Neural-network predictions for real and hypothetical materials (not calculations):

## orthorhombic SbNiTe (Pmn2₁, no. 31)
ML-r2SCAN results
elastic stiffness constant C11: 139 GPa

## tetragonal La₂ScSb₂ (P4/mbm, no. 127)
ML-r²SCAN+rVV10 results
elastic stiffness constant C11: 106 GPa